Estimates from a network trained on simulations for known or invented materials.

AsNiTl [P4/nmm] | ML-r²SCAN+rVV10 | bulk modulus: 42.5 GPa
V6NbTi2 [C2/m] | ML-DFT-r2SCAN | bulk modulus: 133 GPa